ML-r2SCAN predicts that CoLu on a-HfO2 (remark: a learned potential made the glass) has an unrelaxed W_sep of 3.38 J m⁻².